Properties predicted by machine learning for materials that may not exist.

Task: estimate the ML-hybrid DFT (HSE06) result for the (001) surface of Bi6O8Se in P4/mmm (from the bulk band edges).
Answer: E$_{vac}$ − E$_{VBM}$ 5.38 eV

Task: estimate the ML model of a dielectric-dependent hybrid + spin-orbit coupling result for the Ba$_{0.5}$Pb$_{0.5}$ZrO$_{3}$–LaScO$_{3}$ heterointerface on a (001) PbZr$_{0.5}$Sn$_{0.5}$O$_{3}$ substrate (remark: this method failed a lab check).
Answer: valence band offset (first layer relative to the second layer) 0.48 eV

Task: estimate the ML-r2SCAN+rVV10 with HSE06 band edges result for P63/mmc Pr(0001) on Fm-3m K2SnCl6(100) (remark: this method failed a lab check; 4f levels left out).
Answer: φ$_{Bn}$ 0.20 eV

Q: What does ML-HSE06 + spin-orbit coupling give for Al0.375Ga0.625Sb/GaAs0.375Sb0.625 on InP(001) (remark: this method failed a lab check)?
A: The valence band offset (first layer relative to the second layer) is 0.18 eV.

Q: What does ML-r2SCAN+rVV10 give for hexagonal AlTe in P6$_{3}$/mmc, hexagonal?
A: The average LTC at 300 K excluding isotope scattering, from r2SCAN Boltzmann transport calculations is 18.7 W/mK.

Q: What does ML-r2SCAN+U+rVV10 give for GaFe2Cl6 in C2?
A: The hole eff. mass is 19.1 m0.

Q: What does ML-DFT (r2SCAN) give for rhombohedral Ge$_{31}$As$_{12}$ in R32, rhombohedral?
A: The hole eff. mass is 0.40 m0.

Task: estimate the ML-DFT (r2SCAN) result for ZrVSi deposited on GaN (0001).
Answer: interfacial energy 0.49 J m⁻²

Q: What does ML-DFT (r2SCAN) give for the (111) surface of BaAu4Sr12 in Im-3?
A: The E$_{surf}$ is 0.41 J m⁻².

Q: What does ML-r2SCAN+rVV10 give for a Bi (01-12) contact to ML MoSe$_{2}$?
A: The rigid work of separation is 0.36 J m⁻².

Q: What does ML-DFT (r2SCAN) give for a single Co ↔ Sb site swap in monoclinic Co$_{2}$TiHfSb$_{2}$ in Pm, monoclinic (charge: 0)?
A: The close anti-site pair energy is 4.65 eV.

Q: What does ML-r2SCAN+rVV10 give for Al3Sc(111) on Ti-ended TiB2(0001) (aluminium diboride structure) (remark: this method failed a lab check)?
A: The interface separation energy is 3.89 J m⁻².